{"formula": "Mn2Co4InSn (0001) surface", "sg": "R-3m", "xc": "ML-r2SCAN", "work function Φ [eV]": 4.36}
{"formula": "TiRuIr2 (110) surface", "sg": "Cmcm", "xc": "ML-r2SCAN", "work function Φ [eV]": 4.57}